Approximate values from a learned model (not first-principles results)

In0.4375Ga0.5625As/Al0.625Ga0.375As on GaAs0.9375Sb0.0625(110)
functional: ML-HSE06 + spin-orbit coupling
remark: this method failed a lab check
valence-band offset (In0.4375Ga0.5625As minus Al0.625Ga0.375As): 0.53 eV

BCo3Fe3Ga2 in P-62m
functional: ML-r2SCAN
intraband plasma frequency: 3.73 eV

a-Zr–Ba–O (24.8 at.% Zr, 12.8 at.% Ba and 62.4 at.% O)
functional: ML-r²SCAN+rVV10
remark: a learned potential made the glass
mass density (ρ): 5.30 g/cm3

In5NaSe7 in P-1
functional: ML-r²SCAN+rVV10
rigidity modulus: 21.1 GPa

B2C4CoMg3N10 in C2/m
functional: ML-HSE06
predicted VBM–CBM gap: 3.10 eV

K3Np2PuS6 in P-1
functional: ML-HSE06
predicted VBM–CBM gap: 1.50 eV

Ga4Sb3As in P-43m, interstitial Hg
functional: an ML model of the study of a defect (r²SCAN+rVV10, against HSE06's band edges)
remark: further charges may be stable
E_f(defect) at EF = (EV + EC)/2 for the most favorable chemical potentials: 2.07 eV

a-Si–Ta–Ti–O (23.6 at.% Si, 5.8 at.% Ta, 2.9 at.% Ti and 67.6 at.% O)
functional: ML-HSE06
remark: a learned potential made the glass
predicted bandgap with tail states: 5.14 eV

AgSScSrTe2 in C222
functional: ML-HSE06
predicted VBM–CBM gap: 1.14 eV

monolayer WSSe (Se side down) on Cu(100)
functional: ML-r²SCAN+rVV10
work of separation without relaxation: 0.83 J/m^2

Pd2Si2Y in I4/mmm
functional: ML-r2SCAN
electron-phonon resistivity at 300 K: 14.2 μΩ·cm

Al3Ir24La4Mn6Zr2 in R-3m
functional: ML-r2SCAN
rigidity modulus: 94 GPa